Estimated by a model fitted to DFT

Compound  Space group  Case  Functional  Migration barrier [eV]
GaN  P63mc  Nb interstitial in the +1 charge state, wurtzite  ML-estimated r2SCAN  1.71